Neural-network predictions for materials that may not exist:

[ML-r2SCAN] Li2ZnGeP4S14 in P21/m, no. 11: isotropic average of the lattice thermal conductivity tensor at 300 K without isotopic disorder (phonon Boltzmann equation, r2SCAN meta-GGA) = 1.1 W/m-K
[ML-r2SCAN] Mg4GeSiO8 in P21, no. 4: effective mass of electrons = 0.4 m_e
[ML-r2SCAN] amorphous Ni71Y16Fe13 (remark: a learned potential made the glass): gravimetric density = 7.8 g/cm³
[ML-r²SCAN+rVV10 with HSE06 band edges] B6P(10-11) [R-3m] with a PtSe2(0001) [P-3m1] overlayer (remark: this method failed a lab check): ΦBn = 1.2 eV